These calculated values have been blurred a little, so none is exact.

If approximate r²SCAN is used for the Hf(Y)-H(i) associate in cubic yttria (Ia-3, No. 206), the resulting transition level above valence band (+2/0) is 2.68 eV.
Approximate HSE puts the transition level above valence band (+1/0) for F on O's site next to a vacancy of Ge in rutile GeO2 (P42/mnm) (remark: F_O–v_Ge(+1) can rearrange into a lower defect; the host may rearrange around F_O–v_Ge(+1); the host may rearrange around F_O–v_Ge(0); F_O–v_Ge can rearrange into a lower defect) at 1.5 eV.
Modelling the N(O)-Si(Zr) associate in monoclinic zirconium dioxide with approximate PBE0, one finds that the transition level above valence band (+2/-1) is about 2.4 eV.
Going by approximate r²SCAN, the transition level above valence band (-1/-2) for the As(Ga)-Vac(Ga) associate in cubic gallium arsenide (remark: As_Ga–v_Ga can rearrange into a lower defect) should be about 0.6 eV.
Q: What is the approximate PBE0 transition level above valence band (+1/0) for the Y(La)-Vac(O) associate in hexagonal lanthana (P-3m1, No. 164)? A: 4.55 eV.
Method: approximate HSE; property: transition level above valence band (+1/0); structure: the Mg(B)-H(i) associate in h-boron nitride (P63/mmc, No. 194); value: 0.83 eV.
Checked the approximate r²SCAN transition level above valence band (+2/+1) for the Au(Si)-Bi(Si) associate in c-silicon (remark: at or just beyond a band edge in HSE06) and got 0.05 eV.
We report the approximate HSE transition level above valence band (+7/+5) for the Nb(Hf)-S(O) associate in monoclinic hafnia (P21/c, No. 14) (remark: Nb_Hf–S_O(+7) may not be converged; a level of Nb_Hf–S_O may be missing) as 0.39 eV.
For the F(O)-N(O) associate in ferroelectric orthorhombic hafnia, approximate PBE0 gives the transition level above valence band (+4/+2) as 1.7 eV.
The value we adopt for the approximate HSE transition level above valence band (+2/+1) of W on In's site next to interstitial F in InGaZnO4 (P2/m, an ordered alloy) is 2.1 eV.
The transition level above valence band (+2/+1) obtained with approximate r²SCAN for Mg on In's site next to a vacancy of In in bixbyite In2O3 (Ia-3) (remark: Mg_In–v_In(+2) can rearrange into a lower defect; the host may rearrange around Mg_In–v_In(+2); the host may rearrange around Mg_In–v_In(+1)) is -0.48 eV.
The approximate PBE0 functional places the transition level above valence band (-1/-2) for the S(N)-Vac(N) associate in wurtzite aluminum nitride at about 5.74 eV.
For Al on Hf's site next to S on O's site in monoclinic HfO2 (P21/c) (remark: a level of Al_Hf–S_O may be missing), the transition level above valence band (+3/-1) at the approximate r²SCAN level of theory is about 1.76 eV.
With exchange and correlation described by approximate HSE, the transition level above valence band (+1/0) for the As(N) defect in wurtzite aluminum nitride (remark: As_N can rearrange into a lower defect) is 0.80 eV.
When the Ti(Hf)-Y(Zr) associate in ordered Hf0.5Zr0.5O2 (Pc, No. 7, ordered mixed crystal) is treated with approximate r²SCAN, the transition level above valence band (-2/-3) is about 4.5 eV.
[approximate HSE] The transition level above valence band (+1/-1) for the Cl(O) defect in α-aluminum oxide (remark: the host may rearrange around Cl_O(-1)) is 7.8 eV.
The approximate r²SCAN result for the transition level above valence band (0/-1) of C on Si's site next to P on Ge's site in zinc-blende SiGe (F-43m, an ordered alloy) (remark: C_Si–P_Ge(0) can rearrange into a lower defect; C_Si–P_Ge(-1) can rearrange into a lower defect) is 0.61 eV.
With the approximate PBE0 functional, the transition level above valence band (0/-2) for the C(N)-H(i) associate in wurtzite aluminum nitride (P63mc, No. 186) works out to about 4.8 eV.
